Estimates, from a fitted model

ML-estimated band gap energy [electron-volts]:
Cu2ZnSn0.37Si0.63S4 | 2.23
KBaCIN3 | 3.86
Al0.08Ga1.92O3 | 5.04
Ba9Cu7S0.9Cl2O14.1 | 2.56
Sr3Sb0.95P0.05N | 1.14
Tb0.92Sm0.08GdP2O8 | 7.41
AgV0.92Sn0.08O2 | 1.57
Sr2NiMoP2O11 | 2.90
Rb2K3HSe11 | 1.92
MnAl2CoO6 | 1.87
Cs2SiB4O9 | 6.94
Cd0.86Be0.14Te | 1.81
K3Er0.1Sm0.9As2S8 (C2/c) | 2.22
Ba0.7Sr0.3Dy2O4 | 5.02
La0.8Ce0.2CrSe3 | 0.59
CsPr2TlS4 | 2.49
BaMnSF | 2.04
Tb4BSbS9 | 2.17
CsMoCu3S4 (P-43m) | 1.95
Cs0.95K0.05Cd4In5Te12 | 1.40
Cr(IO3)3 | 2.32
Sc0.41Co2.59RuO6 | 0.66
NiTa2H4O8 | 3.63
Ag2SnSrTe4 | 0.77